Approximate values: calculated results with some random noise added.

The value we adopt for the approximate r2SCAN+rVV10 with HSE06 band edges conduction band offset (RuP2 relative to GaN) of hexagonal gallium nitride (11-20) covered by orthorhombic ruthenium diphosphide (010) is about -1.0 eV.
This section concerns perovskite neodymium scandate (100) covered by cubic ScPdSb(110) (remark: 4f levels left out), whose conduction band offset (ScPdSb relative to NdScO3) in approximate r2SCAN+rVV10 with HSE06 band edges is about -2.23 eV.
Method: approximate r2SCAN+rVV10 with HSE06 band edges; property: conduction band offset (Mg3Nb6O11 relative to CsAu); structure: cubic cesium auride (110) covered by trigonal Mg3Nb6O11(01-12); value: about 0.4 eV.
For orthorhombic potassium niobate (010) covered by sulvanite-type copper vanadium selenide (110), the approximate r2SCAN+rVV10 with HSE06 band edges conduction band offset (Cu3VSe4 relative to KNbO3) is about 0.72 eV.
The approximate r2SCAN+rVV10 with HSE06 band edges functional places the conduction band offset (La2Si2O7 relative to TaON) for monoclinic tantalum oxynitride (100) covered by monoclinic lanthanum disilicate (011) at 3.63 eV.
The approximate r2SCAN+rVV10 with HSE06 band edges result for the conduction band offset (BiVO4 relative to SiO2) of silica(110) [I-42d] covered by monoclinic bismuth vanadate (010) is -3.29 eV.
Approximate r2SCAN+rVV10 with HSE06 band edges conduction band offset (InN relative to TlAsS2) for P63mc InN(11-20) on P21/c TlAsS2(001): about -2.48 eV.
The approximate r2SCAN+rVV10 with HSE06 band edges value of the conduction band offset (Ag3PO4 relative to InAs) for P-43n Ag3PO4(110) on F-43m InAs(110) is about 0.22 eV.
The approximate r2SCAN+rVV10 with HSE06 band edges number for the conduction band offset (Na2PtO2 relative to BaHBr) of PbFCl-type barium hydride bromide (001) covered by orthorhombic Na2PtO2(010) is 0.18 eV.
Question: For tetragonal AlInAs2(112) [zincblende (110)] covered by cubic zinc gallate (110), what is the conduction band offset (ZnGa2O4 relative to AlInAs2) in approximate r2SCAN+rVV10 with HSE06 band edges? Answer: about -0.5 eV.
With exchange and correlation described by approximate r2SCAN+rVV10 with HSE06 band edges, the conduction band offset (InGaO3 relative to BN) for hexagonal boron nitride (0001) covered by hexagonal InGaO3(0001) is -4.86 eV.
The short answer is that the approximate r2SCAN+rVV10 with HSE06 band edges conduction band offset (Sb2Te2Se relative to YOF) for rhombohedral yttrium oxyfluoride (0001) covered by rhombohedral Sb2Te2Se(0001) is about -3.8 eV.
